monoclinic YAg₃Sn₂ (space group #12); ML-r2SCAN; vF,rms 5.88 ×10⁵ m/s
Li8Ti9C79 (space group Cmmm); ML-r2SCAN; vF,rms 4.14 ×10⁵ m/s
LaSc3Ga2 (space group Pmc21); ML-r2SCAN; vF,rms 1.98 ×10⁵ m/s
monoclinic Sc₂Pt₂Ga₃Sn (space group #8); ML-r2SCAN; vF,rms 5.97 ×10⁵ m/s